These calculated values have been blurred a little, so none is exact

When the Sc-on-Si substitution next to substitutional Si on the C site in 4H-SiC is calculated with approximate HSE06, the complex binding energy for total charge +1 is 1.45 eV.
When the Li_Al-Mg_Al pair in wurtzite AlN is calculated with approximate HSE06, the reaction energy gain for Li_Al(0) + Mg_Al(-1) → Li_Al–Mg_Al(-1) is 0.41 eV.
When the S_O substitutional defect in the first coordination shell of the Cu_i defect in monoclinic HfO2 is calculated with approximate HSE06 (remark: S_O–Cu_i(+7) may not be converged; the host may rearrange around S_O–Cu_i(+7); a level of S_O–Cu_i may be missing), the reaction energy gain for S_O(+4) + Cu_i(+3) → S_O–Cu_i(+7) is -1.23 eV.